The following values are all machine-learning estimates of the named functional's results, rather than calculations or measurements. Some random noise has been added.

For an interface holding 9.8e14 Ti atoms per square centimetre between Pd (001) and rock salt-type TiN (001) (remark: this method has passed no lab check, and failed one on pairs that react), the separation energy per unit area (after relaxation, impurity kept on the side that minimizes the energy) at the ML-estimated r2SCAN+rVV10 level of theory is 3.71 J/m2.
The ML-estimated r2SCAN+rVV10 value of the interfacial work of separation for Rh (111) on lithium niobate-type LiTaO3 (10-10) with 2.1 atoms/nm² of H trapped beneath the film (remark: this method failed a lab check: a work of adhesion's change between two substrates) is 1.5 J/m2.
Evaluating the relaxed work of separation (cost per unit area of detaching the film, with the impurity on the more favourable face) for an overlayer of Pb (111) on B-terminated aluminium diboride-type ZrB2 (0001) with F impurities at 7.7e14 cm⁻² at the buried interface (remark: not checked against measurements) with ML-estimated r²SCAN gives 0.6 J/m2.
For an interface holding a sheet density of 8.5e14 Ti atoms per cm² between Au (001) and TaN-terminated ε-Fe2N-type Ta2N (10-11) (remark: not checked against measurements), the work of separation expected from ML-estimated r²SCAN is 3.9 J/m2.
For the K (110)/MnP-type PtSi (210) junction incorporating Zr at a coverage of 2/3 ML (remark: not checked against measurements), we find the ML-estimated r²SCAN interfacial work of separation to be about 0.97 J/m2.
Property: relaxed separation work; system: bixbyite-type Sc2O3 (110) covered first with an amount of Mn equivalent to 3/4 ML and then with NiAl (110) (remark: this method failed a lab check: a work of adhesion's change between two substrates); ML-estimated r2SCAN+rVV10 value: 2.3 J/m2.
At the ML-estimated r2SCAN+rVV10 level, the interfacial work of separation (both surfaces relaxed, impurity retained by the one that binds it more strongly) for the Ag (111)-on-SiO2 (101) (α-cristobalite type) interface carrying 3.7 atoms of C per square nanometre (remark: this method failed a lab check: a work of adhesion's change between two substrates) is 0.5 J/m2.
Question: For the Zn (0001)/rhombohedral trifluoride-type AlF3 (11-20) junction incorporating 0.79 ML of S (remark: not checked against measurements), what is the relaxed work of separation (impurity left on the energetically preferred surface) in ML-estimated r²SCAN? Answer: 0.1 J/m2.
Evaluating the relaxed film-substrate work of separation for the Au (111)/rock salt-type HfN (110) junction incorporating B at an areal density of 6.9 nm^-2 (remark: this method has passed no lab check, and failed one on pairs that react) with ML-estimated r2SCAN+rVV10 gives 2.8 J/m2.
For the relaxed separation energy per unit area of Nb (110) in contact with anti-CdI2-type Ta2C (0001) across an interface containing Cl at an areal density of 12.0 nm^-2 (remark: this method has passed no lab check, and failed one on pairs that react), ML-estimated r2SCAN+rVV10 yields 1.4 J/m2.
Checked the ML-estimated r2SCAN+rVV10 relaxed separation work (lower of the values for leaving the impurity on the film or on the substrate) for the Co (0001)/Ta-terminated TaN (10-11) (tungsten carbide type) interface with 11.4 S atoms per square nanometre (remark: this method has passed no lab check, and failed one on pairs that react) and got 2.65 J/m2.
Within the ML-estimated r²SCAN approximation, the work of separation (relaxed separated slabs minus the joined interface, per unit area, with the impurity on its preferred side) for Nb (110)/Ti-terminated Mn5Si3-type Ti5Si3 (0001) with 8.4e14 O atoms per square centimetre between film and substrate (remark: not checked against measurements) takes the value 2.11 J/m2.
